| crystal | symmetry | case | theory | surface energy [J/m2] |
|---|---|---|---|---|
| AlTi8Nb8Ir7S48 | P1 | (110) face | ML-r²SCAN | 0.4 |